Source of all values: a machine-learned model estimating the named method's output, not calculations or measurements. Some random noise has been added.

With the ML-estimated HSE06 functional, the pair binding strength (energy by which the neutral pair lies below its separate neutral constituents) for the W_i defect directly beside one Na atom in an interstitial position in wurtzite BeO works out to 1.0 eV.
The interstitial trapping energy that ML-estimated HSE06 assigns to interstitial Ni trapped by a vacancy with four B on neighbouring lattice sites in Si (Fd-3m) (remark: all defects neutral) is about 1.80 eV.
Our ML-estimated r2SCAN estimate of the segregation energy (negative when the best interface site is more stable than a site inside the semiconductor) for the Pd interstitial at the buried interface of YGa (relaxed from COD 2310244)-covered Si(111) (remark: an idealized interface) is -3.91 eV.
Note that the ML-estimated HSE06 defect-pair binding energy for wurtzite AlN with Li occupying one Al site sitting right next to the Mo interstitial (remark: all defects neutral) is about 8.1 eV.
The ML-estimated r2SCAN functional places the work of separation (relaxed, with the impurity staying on whichever surface gives the lower energy) for a film of NiAl(110) on MoSi2(001) (molybdenum disilicide structure) with C at an areal density of 9.8 nm^-2 at the interface (remark: not checked against measurements) at 1.7 J/m2.
ML-estimated r2SCAN predicts the segregation energy for an interface between Rh2Ge and Si(001) containing an extra Mn atom between lattice sites (remark: an idealized interface) to be -2.4 eV.
This section concerns a single Be atom replacing Ge at the plane of contact between LaZn5 (relaxed from COD 2233312) and Ge(001) (remark: an idealized interface), whose minimum segregation energy (interface minus semiconductor interior, at the most favourable site) in ML-estimated r2SCAN is -1.47 eV.
[ML-estimated r2SCAN] The bulk-to-interface segregation energy for substitutional Ga on the Si site where NbRh3 (relaxed from COD 1539040) meets Si(001) (remark: an idealized interface) is -1.0 eV.
Note on interstitial Ag in the interfacial region of Pb/Si(110) (remark: an idealized interface): segregation energy (negative when the best interface site is more stable than a site inside the semiconductor) with ML-estimated r2SCAN is -2.6 eV.
Next is Re occupying one Ge site and O at a site normally held by Ge on neighbouring sites in germanium (remark: all defects neutral), where ML-estimated HSE06 puts the defect-defect binding energy at 2.1 eV.
For the association energy (energy released on pairing, with all species neutral) for C (Fd-3m) containing the Fe-on-C substitution and C at an interstitial site as nearest neighbours, the ML-estimated HSE06 value is about 2.61 eV.
Question: For C containing interstitial vanadium and substitutional Br as nearest neighbours (remark: all defects neutral), what is the pair binding energy in ML-estimated HSE06? Answer: 2.5 eV.
Method: ML-estimated r2SCAN; property: bulk-to-interface transfer energy (dopant energy at the best interface site minus that in the semiconductor); structure: S at an interstitial site at the buried interface of CoSi-covered Si(111) (remark: an idealized interface); value: -2.41 eV.
What does ML-estimated HSE06 give for the pair binding strength (energy by which the neutral pair lies below its separate neutral constituents) of a defect pair in monolayer MoTe2 with a single Ag adatom next to a single Cu atom replacing Te? 1.5 eV.
The ML-estimated HSE06 data give the sequential binding energy (energy with which the preformed neutral cluster holds one further neutral interstitial) for an interstitial C atom held at a vacant site bordered by two C in substitutional positions in silicon as 3.2 eV.
Result for an interstitial Li atom sitting between the Pt film and the Ge(001) surface (remark: an idealized interface), ML-estimated r2SCAN level, bulk-to-interface transfer energy (dopant energy at the best interface site minus that in the semiconductor): -1.8 eV.
Density functional theory with ML-estimated r2SCAN puts the work of adhesion (energy per area to part the interface into relaxed surfaces, leaving the impurity where the energy is lower) for Pt-ended delafossite-type PtCoO2(0001) covered first with H at 8.8 atoms per nm² and then with Fe(110) (remark: not checked against measurements) at 3.5 J/m².
